Estimated by a model fitted to DFT

baddeleyite-type hafnium dioxide, vanadium in an interstitial position adjacent to Be on the Hf site | surrogate HSE06 (remark: shallow levels aren't counted) | transition level (3+/1+) above Ev 0.64 eV
α-Al2O3 [R-3c], vacancy of O next to interstitial C | ML-HSE06 (remark: shallow levels aren't counted) | transition level (4+/3+) above Ev 1.92 eV
elemental silicon-I, Pd_Si-N_Si associate | estimated HSE06 | Eb for Fermi energy at mid-gap (energy released on pairing) 1.55 eV
HfZrO₄ (hafnium zirconate) [#7], Fᵢ-N_O associate, chemically ordered alloy | estimated HSE06 (remark: shallow levels aren't counted) | transition level (2+/0) above Ev 1.95 eV
2H-molybdenum(IV) sulfide, Fe_Mo-Al_Mo associate | ML-HSE06 (remark: shallow levels aren't counted) | triple acceptor level (2−/3−) above Ev 1.13 eV
3C-carborundum, Feᵢ-N_Si associate | ML-predicted HSE06 | Eb for N_Si¹⁺ + Feᵢ²⁺ → (N_Si-Feᵢ)³⁺ (energy released on pairing) 0.03 eV
wurtzite aluminium nitride [#186], Nᵢ-C_N associate | ML-predicted HSE06 | Eb for C_N¹⁻ + Nᵢ¹⁻ → (C_N-Nᵢ)²⁻ (energy released on pairing) -0.17 eV
zinc-blende GaAs [F-43m], Be on Ga's site next to interstitial H | surrogate HSE06 | Eb for Be_Ga¹⁻ + Hᵢ¹⁻ → (Be_Ga-Hᵢ)²⁻ (energy released on pairing) -0.12 eV
monoclinic ZrO2 [P21/c], S on O's site next to interstitial Cl | estimated HSE06 | Eb for S_O⁰ + Clᵢ¹⁺ → (S_O-Clᵢ)¹⁺ (energy released on pairing) 0.73 eV
rutile germanium oxide, V_Ge-C_O associate | ML-estimated HSE06 | Eb for C_O²⁺ + V_Ge⁰ → (C_O-V_Ge)²⁺ (energy released on pairing) 7.7 eV
h-boron nitride, Fᵢ-V_B associate | ML-HSE06 (remark: shallow levels aren't counted) | triple acceptor level (2−/3−) below Ec 0.52 eV
zircon-type ZrSiO₄, interstitial Re diffusion, q = +1 | estimated r²SCAN | migration barrier 1.39 eV